Estimated by a model fitted to DFT

When a complex of the C_i defect and one Li atom in an interstitial position at nearest-neighbour separation in monoclinic HfO2 is calculated with estimated HSE06, the stabilization energy of the pair in C_i(+1) + Li_i(+1) → C_i–Li_i(+2) is -0.01 eV.

When a complex of P substituting for C and an extra, interstitial Cl atom in 4H-SiC is calculated with ML-predicted HSE06, the binding energy in the neutral charge state is 2.04 eV.